Surrogate-model predictions

2H-WS2 (P63/mmc), Zr occupying one W site directly beside one As atom in place of a host W atom / surrogate HSE06 / binding energy in the neutral charge state: 0.21 eV
wurtzite GaN, nearest-neighbor pair of interstitial N and a F_i interstitial / ML-estimated HSE06 / binding energy (positive if they attract) (F_i(0) + N_i(+1) → F_i–N_i(+1)): 1.53 eV